| compound | symmetry | functional | remark | VBM depth below vacuum [eV] |
|---|---|---|---|---|
| (21-1) VLiP2O7 surface | C2 | ML-r²SCAN+U | - | 5.88 |
| (010) WNd2O6 surface | Ccce | ML-DFT (r2SCAN) | 4f levels left out | 6.72 |
| (101) Ta2PbO6 surface | Pnma | ML-r²SCAN+rVV10 | - | 5.62 |
| (10-10) MgPb3Ge2O8 surface | P-3 | ML-DFT (r2SCAN) | - | 5.73 |
| (0001) PtS2 surface | R-3m | ML-DFT (r2SCAN) | - | 6.25 |
| (510) ScBe2SmS5 surface | C2221 | ML-r²SCAN+rVV10 | 4f levels left out | 6.12 |
| (211) InCsF3 surface | Fm-3m | ML-DFT (r2SCAN) | - | 5.38 |
| (001) RhAg2SiO2F6 surface | P-1 | ML-DFT (r2SCAN) | - | 6.88 |
| (01-11) Y2O2S surface | P-3m1 | ML-DFT (r2SCAN) | - | 5.43 |
| (130) HfZn4N4 surface | Cmcm | ML-DFT (r2SCAN) | - | 4.20 |
| (11-23) Ir2HfBa4O12 surface | R-3m | ML-DFT (r2SCAN) | - | 4.61 |
| (10-1) V2ZnO6 surface | P-1 | ML-r²SCAN+U+rVV10 | - | 8.33 |